VIr on H-terminated diamond(001) was studied in ML-r2SCAN with HSE06 band edges (remark: this method failed a lab check), where its electron barrier equals 4.60 eV.